Neural-network predictions for materials that may not exist (not simulated directly):

formula	symmetry	system	theory	remark	result
triclinic scandium iridium oxide (Sc2IrO5)	No. 1	(010)-oriented surface	ML-PBEsol	-	work function Φ 4.9 eV
BiSbTe3	R3m	Pb on Bi's site	ML-DD-RSH-CAM	further charges may be stable	(−/0) level relative to the valence band maximum 0.0 eV
Zn4O(AsO4)2	P21/c	N on O's site, in the growth that favours it most	ML-r2SCAN with HSE06 band edges	further charges may be stable	formation energy with the Fermi level at midgap 3.6 eV
orthorhombic Hf3AlN(001) contact on rock-salt MgO(100), lattice match 2	-	-	ML-r2SCAN+rVV10 with HSE06 band edges	this method failed a lab check	n-SBH 2.3 eV
AgBiMgTe3	P21/m	-	ML-r2SCAN+rVV10	-	valence-band hole effective mass 0.6 m₀
monoclinic barium protactinium selenide (BaPa2Se6)	No. 12	-	ML-r2SCANh	-	static relative permittivity 15
Ca2In deposited on GaP(100)	-	-	ML-r2SCAN with HSE06 band edges	this method failed a lab check	n-SBH 0.9 eV
monoclinic Nd(OH)2Cl	No. 11	-	ML-r2SCAN	without LO-TO splitting	highest Γ-point phonon frequency 3775 cm⁻¹
monoclinic indium selenide (InSe)	No. 12	fluorine substitutional on selenium, optimal growth conditions for forming the defect	ML-r2SCAN+rVV10 with HSE06 band edges	further charges may be stable	formation energy with the Fermi level at midgap 0.8 eV
cubic ScF3(110)/rhombohedral Bi2Te2Se(0001) heterojunction	-	-	ML-r2SCAN+rVV10 with HSE06 band edges	-	valence band discontinuity ΔEv (positive if higher in ScF3) -6.6 eV
hexagonal Ta3Hf2B4N3(10-18) surface	No. 186	-	ML-r2SCAN	-	surface energy per unit area 2.7 J/m2
hexagonal Tm(0001)/hexagonal BN(0001)	-	-	ML-r2SCAN+rVV10	this method failed a lab check	work of separation 0.6 J/m2